Approximate values from a learned model for possibly hypothetical materials (not calculations):

Crystal	Space group	Theory	Result
Na2NpNbO6	P4mm	ML-r2SCAN meta-GGA	maximum shear piezoelectric coefficient d 30.8 pC/N
PdAuZn₆	C2/m, #12	ML-r2SCAN meta-GGA	reflectivity at 650 nm 72.9 %
Hf₄GaIn₃	P4/mmm, #123	ML-r2SCAN meta-GGA	hyperbolic bandwidth 0.000 eV
Bi₂₄NbSb₇Te₄₈	P1, #1	ML-r²SCAN+rVV10	estimated direct band gap with SOC 0.23 eV
YBO3	R32	ML-r2SCAN meta-GGA	cohesive energy 7.09 eV atom⁻¹
CsNaCd₃O₄	Cm, #8	ML-r²SCAN shifted to the HSE06 gap	ideal PCE at 0.5 μm absorber thickness (direct transitions only) 21.8 %
SmMoO₄Br	C2/m, #12	ML-r²SCAN+rVV10	hydrostatic bulk modulus 63 GPa
B₆H₃KBr₂O₄	Cc, #9	ML-r²SCAN+rVV10 and r²SCAN	largest ω_LO among the polar modes 2980 1/cm
Ca₄Y₄GeO₁₂	Ccce, #68	ML-r2SCAN meta-GGA	reflectivity below the band gap 0.095
Ti6MoRu5	Cmmm	ML-r2SCAN meta-GGA	C_abs/V of a small sphere in water (700–1350 nm) 3.30 μm²/μm³
Y4Al3GaGe8	P63/mmc	ML-r2SCAN meta-GGA	reflectivity at the bottom of the spectral dip 51.9 %
Sc₂₀Cu₃Ge₃Bi₆	P6̄2m, #189	ML-r2SCAN meta-GGA	total density of states (TDOS) at E_F 0.62 per eV per atom
Cs₂TaBr₂H₄	I4/mmm, #139	ML-r²SCAN+rVV10	effective electron mass in the c direction 1.12 m_e
AgSn₂As₃	Cc, #9	ML-r²SCAN+rVV10	elastic modulus c12 45 GPa
K₄Rb₆V₅P₅N₂₀	P31c, #159	ML-r²SCAN shifted to the HSE06 gap	ordinary index n_o at 589 nm (E ⊥ c) 2.28
Sr2PbO4	I4/mmm	ML-r2SCAN meta-GGA	effective electron mass in the c direction 0.50 m_e